formula & space group & case & method & remark & result \\
\hline
Ce$_{2}$Sn$_{3}$S$_{3}$ & No. 221 & - & ML-r2SCAN+rVV10 & - & B$_{0}$ 66 GPa \\
Ca/AlGaN$_{2}$ (10$\bar{1}$0) & - & - & ML-r2SCAN & - & interfacial energy -0.3 J m-2 \\
V (110) in contact with Sr-terminated cubic perovskite-structured SrMoO$_{3}$ (001) & - & - & ML-r2SCAN+rVV10 & this method failed a lab check & interface separation energy 1.8 J m-2 \\
Ba$_{3}$MnTi$_{2}$O$_{9}$ & No. 164 & - & ML-HSE06 & - & high-frequency relative permittivity 5.9 \\
Ni (001) in contact with scheelite-structured PbWO$_{4}$ (101) & - & - & ML-r2SCAN+rVV10 with HSE06 band edges & - & electron Schottky barrier 1.9 eV \\
CsBaVTe₃S & Pc & - & ML-HSE06 & - & predicted E$_{g}$ 1.3 eV \\
RaPuV2O8 & P21/m & - & ML-r2SCAN & - & effective mass (holes) 12 m₀ \\
La$_{2}$CrO$_{2}$Se$_{2}$ & No. 2 & (010) face & ML-r2SCAN & - & specific surface energy 0.8 J m-2 \\
amorphous cobalt-tantalum-boron (64 at.% Co, 8 at.% Ta and 28 at.% B) & - & - & ML-r2SCAN & a learned potential made the glass & density ρ 9.4 g cm⁻³ \\
film of AlGaAs$_{2}$ (100) [P$\bar{4}$m2] [zincblende (110)] on AlNbO$_{4}$ (001) [C2/m] & - & - & ML-r2SCAN+rVV10 & this method failed a lab check & work of separation per unit area 0.6 J m-2 \\
Rh$_{2}$Si & No. 62 & - & ML-r2SCAN & without LO-TO splitting & highest optical phonon frequency at Γ 376 cm-1 \\
CuPd(110) on YAlO3(001) (orthorhombic perovskite structure) & - & - & ML-r2SCAN+rVV10 with HSE06 band edges & - & electron Schottky barrier 3.9 eV \\
Sb$_{2}$Se & No. 12 & - & ML-r2SCAN+rVV10 & - & predicted E$_{g}$ 0.0 eV \\
NaBr (110) [Fm$\bar{3}$m] on a RhF$_{3}$ (11$\bar{2}$0) [R$\bar{3}$c] substrate & - & - & ML-r2SCAN+rVV10 with HSE06 band edges & - & VBM of NaBr relative to RhF$_{3}$ -0.2 eV \\
Y$_{6}$Mg$_{23}$P & No. 225 & one yttrium and one magnesium atom with their lattice sites swapped, charge: 0 & ML-r2SCAN & - & formation energy of a close antisite pair 1.5 eV \\
PbZrO$_{3}$/LaScO$_{3}$ on SrTiO$_{3}$(001) & - & - & an ML model of a dielectric-dependent hybrid + spin-orbit coupling & this method failed a lab check & CBM of LaScO$_{3}$ relative to PbZrO$_{3}$ 2.2 eV \\